Values estimated by a neural network for possibly hypothetical materials (not simulated directly)

compound; symmetry; functional; Debye temperature from the mean phonon frequency [K]
MgYBO₄; No. 74; ML-r2SCAN+U; 893
olivine-type Mg₂SiSe₄; -; ML-r2SCAN+rVV10; 372
CaMgMnTe₃; No. 63; ML-r2SCAN+rVV10; 238
B₂Mo₃O₁₂; No. 70; ML-r2SCAN; 936